monoclinic (H₃O)MoO₂(HRuO₃)(RuO₄) (P2₁/c); ML-r2SCAN+rVV10; hole effective mass mh* 3 m₀
amorphous Sb16As8Si76; an ML model of a learned potential; ρ 4.1 g cm⁻³
Ga3AlO6 (R-3), Cl on O's site; ML-HSE06 (remark: further charges may be stable); E(+/0) - E_VBM 5.2 eV
Ba2LuInS5 (Cmc21); ML-r2SCAN+rVV10; enthalpy of formation -2.0 eV per atom
monoclinic AgAsS₂(1 0 0) (P2₁); ML-r2SCAN; E_vac − E_VBM 5.5 eV
CuAu(101) on ZrC(001) (rock salt structure); ML-r2SCAN+rVV10 (remark: this method failed a lab check); ideal work of separation 2.2 J m-2
beta-potassium tetrahydroborate, B self-interstitial (Bᵢ); ML-r2SCAN with HSE06 band edges (remark: further charges may be stable); E(0/-) - E_VBM 5.9 eV
tetragonal SrPbMo₂O₈ (I-4); ML-r2SCAN; bulk modulus K 79 GPa
monoclinic Mg₂Ga₆Pd₇Pt (Cm); ML-r2SCAN; bulk modulus K 139 GPa
amorphous As20Si10Sb10Te55Se5; ML-HSE06 (remark: a learned potential made the glass); estimated gap without tail states 1.5 eV
amorphous Si56V22Zr13B9 oxide; ML-r2SCAN (remark: a learned potential made the glass); static relative permittivity εr 6.4
tetragonal ZrV₄O₁₂ (P4/n); ML-HSE06; estimated bandgap 3.3 eV
rhombohedral Ca₂La₈Ag₆Pd₃ (R3); ML-r2SCAN; estimated bandgap 0.0 eV
Zn0.125Cd0.875S0.5Te0.5/InP0.75Sb0.25 on GaSb(110); ML-HSE06 + spin-orbit coupling (remark: this method failed a lab check); conduction band offset Ec(InP₀.₇₅Sb₀.₂₅) − Ec(Zn₀.₁₂₅Cd₀.₈₇₅S₀.₅Te₀.₅) -0.3 eV
interface of β-Al₀.₂₅In₀.₂₅Ga₁.₅O₃ with β-Al₀.₇₅In₀.₅Ga₀.₇₅O₃ grown on β-Al₀.₅In₀.₅GaO₃(−201); an ML model of a dielectric-dependent hybrid + spin-orbit coupling (remark: this method failed a lab check); conduction band offset Ec(β-Al₀.₇₅In₀.₅Ga₀.₇₅O₃) − Ec(β-Al₀.₂₅In₀.₂₅Ga₁.₅O₃) 0.2 eV
orthorhombic TbLa₄N₆ (Fmm2); ML-r2SCAN (remark: 4f levels left out); estimated bandgap 0.0 eV